Calculated results with some random noise added

Compound	Space group	System	Theory	Remark	Result
SiGe	F-43m	H_i diffusion, ordered zinc-blende, q=+1	approximate DFT-HSE06	-	migration barrier (in all three dimensions) 0.46 eV
BAs	F-43m	vacancy-mediated Zr diffusion on the B sublattice, zinc-blende, q=-2	approximate DFT-r2SCAN	-	migration barrier (in all three dimensions) 2.95 eV
zinc sulfide (ZnS)	F-43m	vacancy-mediated O diffusion on the S sublattice, zinc-blende, q=+2	approximate DFT-r2SCAN	-	migration barrier (in all three dimensions) 2.06 eV
strontium titanium oxide (SrTiO3)	I4/mcm	Cu_i diffusion, tetragonal, q=+1	approximate DFT-r2SCAN	-	migration barrier (in all three dimensions) 0.59 eV
beryllium oxide (BeO)	P63mc	Ta_i diffusion, wurtzite, q=+2, unpaired electrons: 1	approximate DFT-HSE06	-	migration barrier (within the (0 0 1) plane) 1.22 eV
GeO2	P3121	interstitial vanadium diffusion, α-quartz, q=+2, unpaired electrons: 3	approximate DFT-HSE06	-	migration barrier (along [0 0 1]) 0.15 eV
gallium arsenide (GaAs)	F-43m	vacancy-mediated P diffusion on the As sublattice, zinc-blende, q=-1	approximate DFT-HSE06	-	migration barrier (in all three dimensions) 2.72 eV
gallium phosphide (GaP)	F-43m	Zn_i diffusion, zinc-blende, q=+2	approximate DFT-HSE06	-	migration barrier (in all three dimensions) 0.65 eV
lanthanum aluminum oxide (LaAlO3)	R-3c	As_i diffusion, rhombohedral, q=+3	approximate DFT-HSE06	At the highest saddle the closed shell isn't the lowest electronic state	migration barrier (in all three dimensions) 1.78 eV
Ge	Fd-3m	F migration by the interstitial mechanism, diamond-cubic, charge -1	approximate DFT-r2SCAN	-	migration barrier (in all three dimensions) 0.43 eV
Al2O3	R-3c	Mg migration by the interstitial mechanism, corundum, charge +2	approximate DFT-r2SCAN	-	migration barrier (in all three dimensions) 2.5 eV
zinc oxide (ZnO)	P63mc	Ni_i diffusion, wurtzite, q=+2, unpaired electrons: 2	approximate DFT-r2SCAN	-	migration barrier (within the (0 0 1) plane) 1.05 eV